the rubidium mercury manganese fluoride RbHgMnF6 (Imma) was studied in ML-r2SCAN+U shifted to the HSE06 gap, where its onset of direct absorption at 10 per μm equals 4.74 eV.

the cesium barium bromide Cs2BaBr4 (I-42d) was studied in ML-r2SCAN+rVV10 shifted to the HSE06 gap, where its onset of direct absorption at 10 per μm equals 6.10 eV.

Mn3Be2SnPd3F18 (C2/c) was studied in ML-r2SCAN+U shifted to the HSE06 gap, where its onset of direct absorption at 10 per μm equals 3.25 eV.

Within ML-r2SCAN shifted to the HSE06 gap, the iron ruthenium oxide Fe2Ru2O7 (Fd-3m) is found to have an onset of direct absorption at 10 per μm of 1.95 eV.

KTi3MnTl4O14 (P-1) was studied in ML-r2SCAN+U shifted to the HSE06 gap, where its onset of direct absorption at 10 per μm equals 3.54 eV.

Within ML-r2SCAN shifted to the HSE06 gap, Ba7SrMg2O10 (P3m1) is found to have an onset of direct absorption at 10 per μm of 4.84 eV.

Within ML-r2SCAN+U+rVV10 shifted to the HSE06 gap, the cesium indium plutonium bromide Cs2InPuBr6 (C2) is found to have an onset of direct absorption at 10 per μm of 4.27 eV.

CeV3(BO3)4 (R32) was studied in ML-r2SCAN+U shifted to the HSE06 gap, where its onset of direct absorption at 10 per μm equals 4.95 eV.

K5SiSe4(SeH) (C2/m) was studied in ML-r2SCAN shifted to the HSE06 gap, where its onset of direct absorption at 10 per μm equals 4.20 eV.

Bi14O20(SO4) (Cm) was studied in ML-r2SCAN shifted to the HSE06 gap, where its onset of direct absorption at 10 per μm equals 4.43 eV.

the calcium technetium oxide Ca3TcO6 (P21/c) was studied in ML-r2SCAN shifted to the HSE06 gap, where its onset of direct absorption at 10 per μm equals 1.41 eV.

the cesium chromium iodide Cs3Cr2I9 (P63/mmc) was studied in ML-r2SCAN+U shifted to the HSE06 gap, where its onset of direct absorption at 10 per μm equals 2.30 eV.

SbNH3F6 (C2/c) was studied in ML-r2SCAN+rVV10 shifted to the HSE06 gap, where its onset of direct absorption at 10 per μm equals 8.42 eV.

Within ML-r2SCAN shifted to the HSE06 gap, the sodium scandium tantalum oxide Na4ScTaO6 (C2) is found to have an onset of direct absorption at 10 per μm of 6.15 eV.

the sodium gallium aluminum selenide Na2GaAlSe4 (I-42m) was studied in ML-r2SCAN+rVV10 shifted to the HSE06 gap, where its onset of direct absorption at 10 per μm equals 3.85 eV.

Within ML-r2SCAN+rVV10 shifted to the HSE06 gap, La(BrO3)3 (P21/c) is found to have an onset of direct absorption at 10 per μm of 5.83 eV.

the lithium rhenium nitride Li5ReN4 (Pmmn) was studied in ML-r2SCAN shifted to the HSE06 gap, where its onset of direct absorption at 10 per μm equals 4.41 eV.

SrTiTeO6 (P-31c) was studied in ML-r2SCAN shifted to the HSE06 gap, where its onset of direct absorption at 10 per μm equals 5.07 eV.

the cesium silver iron fluoride Cs2AgFeF6 (Fm-3m) was studied in ML-r2SCAN+U shifted to the HSE06 gap, where its onset of direct absorption at 10 per μm equals 4.38 eV.

the potassium sodium rhodium fluoride K2NaRh3F12 (R-3m) was studied in ML-r2SCAN shifted to the HSE06 gap, where its onset of direct absorption at 10 per μm equals 3.82 eV.

Within ML-r2SCAN+rVV10 shifted to the HSE06 gap, C26H20B2F8N8Pd (P-1) is found to have an onset of direct absorption at 10 per μm of 3.92 eV.

Within ML-r2SCAN+U shifted to the HSE06 gap, RaCaReF7 (P21/c) is found to have an onset of direct absorption at 10 per μm of 7.69 eV.

the mercury zinc ruthenium fluoride HgZnRuF6 (P-31c) was studied in ML-r2SCAN shifted to the HSE06 gap, where its onset of direct absorption at 10 per μm equals 3.19 eV.

Within ML-r2SCAN shifted to the HSE06 gap, calcium magnesium pyrophosphate (P21/c) is found to have an onset of direct absorption at 10 per μm of 8.94 eV.